YRh2 on InAs(110) by ML-r2SCAN with HSE06 band edges (remark: this method failed a lab check) => Schottky barrier Φ_n -0.53 eV
Sr(111) coating on LiF(110) by ML-r2SCAN+rVV10 (remark: this method failed a lab check) => W_sep 0.43 J m⁻²
MoPt2 (space group Immm, no. 71) by ML-GGA-PBEsol => electrical resistivity at 300 K 14.3 uOhm cm
Be3V2O8 (space group Cmce), (100) surface, from the bulk band edges by ML-HSE => ionization potential 9.71 eV
GeC (germanium carbide) (space group P6_3mc, no. 186) by ML-r²SCAN => isotope-pure κ_ph at room temperature, averaged over directions (BTE, r2SCAN) 311 W m⁻¹ K⁻¹
Y7Si2Ni2Ge4Pt14 (space group I4_1/a, no. 88), (001)-oriented surface by an ML model of the study of adsorption in HSE06 (starting from r2SCAN+rVV10's structures) => CO adsorption energy (HSE06) -1.34 eV
Ba17LaCoTi6Ge2O36 (space group I4mm, no. 107) by ML-r²SCAN => electronic dielectric permittivity ε_el (r2SCAN meta-GGA) 4.59
AgHg2InSe4 (space group Cm, no. 8) by ML-r2SCAN and r2SCAN+rVV10 => ε_∞ 11.1